Machine-learning estimates, not calculations

P63/mcm Hf5Si3(0001) on P-6m2 ZrTe(10-11) by estimated r2SCAN+rVV10 => work per unit area to separate the interface into two free surfaces 2.46 J m⁻²